# Output of a DFT surrogate for possibly hypothetical materials (not calculations)

| Compound | Symmetry | System | Method | Work function φ [eV] |
|---|---|---|---|---|
| Mn3Co5Sn5Pt5Se2 | No. 129 | (001) face | ML-r2SCAN meta-GGA | 4.92 |
| TiV2C2 | No. 71 | (103) face | ML-GGA-PBEsol | 4.19 |
| Ta5NbC3 | No. 157 | (11-23) face | ML-r2SCAN meta-GGA | 4.25 |
| Y2ZnIn2Cu | No. 139 | (107) face | ML-GGA-PBEsol | 3.87 |
| Ta3CSe3 | No. 148 | (0001) face | ML-r²SCAN+rVV10 | 5.21 |
| RuSi | No. 221 | (100) face | ML-r2SCAN meta-GGA | 4.60 |
| CsPt4Ge3 | No. 63 | (010) face | ML-r2SCAN meta-GGA | 1.42 |
| CaScRuO6 | P-31c | (11-21) surface | ML-r2SCAN meta-GGA | 6.05 |
| NiPtTiO6 | No. 150 | (20-21) face | ML-r2SCAN meta-GGA | 6.67 |
| Rh3GeSb2 | No. 194 | (10-10) face | ML-r2SCAN meta-GGA | 4.67 |
| Mg2Mn3Ge15 | No. 139 | (001) face | ML-r2SCAN meta-GGA | 4.43 |
| Pd5ZnAs | No. 123 | (113) face | ML-r2SCAN meta-GGA | 4.81 |